Surrogate-model predictions

[ML-r2SCAN+rVV10] monoclinic gallium oxide (100)/cubic rubidium germanium iodide (100): work of separation = 0.23 J/m²
[ML-r2SCAN+rVV10] trigonal tantalum hemicarbide (01-11)/fcc silver(110): work of separation = 2.28 J/m²
[ML-r2SCAN+rVV10] I-42d CaGeN2(001) on P63mc ZnO(11-20): work of separation = 2.71 J/m²
[ML-r2SCAN+rVV10] orthorhombic palladium disulfide (001)/monoclinic xenon tetrafluoride (10-2): work of separation = 0.22 J/m²
[ML-r2SCAN+rVV10] bcc sodium(100)/tetragonal dimolybdenum boride (101): work of separation = 1.35 J/m²
[ML-r2SCAN+rVV10] P4/mmm Ca3BN3(110) on Fm-3m Mg2Sn(111): work of separation = 1.41 J/m²
[ML-r2SCAN+rVV10] orthorhombic Pd2B(010)/tetragonal tin(110): work of separation = 2.09 J/m²
[ML-r2SCAN+rVV10] gallium(010) deposited on dimolybdenum nitride (100) (anti-anatase type) (remark: this method has passed no lab check, and failed one on pairs that react): work of separation = 2.71 J/m²